crystal	space group	functional	remark	result
Zn$_{6}$In$_{3}$Ni$_{2}$Rh$_{2}$Br$_{3}$O$_{17}$	Pbcm, no. 57	ML-r²SCAN+U	-	Poisson ratio 0.334
ordered LiGa$_{0.75}$Al$_{0.25}$Ge	I$\bar{4}$2m, no. 121	ML-r²SCAN shifted to the HSE06 gap	-	efficiency of an ideal solar cell 0.5 μm thick by direct absorption 8.4 %
Y4Bi3As	Cmmm	ML-r²SCAN+rVV10	-	lowest plasma frequency 1.98 eV
CuZnMnSnSe$_{4}$	I$\bar{4}$, no. 82	ML-r²SCAN+rVV10	-	log moment slope with log volume 0.27
LiGa$_{3}$As$_{2}$Se$_{2}$	P$\bar{4}$m2, no. 115	ML-r2SCAN	-	strongest infrared line 340 cm-1
Rb$_{2}$ZnSiS$_{2}$Se$_{2}$	C2/c, no. 15	ML-PBEsol	-	density 3.63 g/cm³
interface between VPd$_{2}$ and InAlP$_{2}$ (001)	-	ML-r²SCAN with HSE06 band edges	this method failed a lab check	hole barrier 1.08 eV
ZnGeSbAs	R-3	ML-r²SCAN+rVV10	-	minimum lattice thermal conductivity 0.587 W/(m K)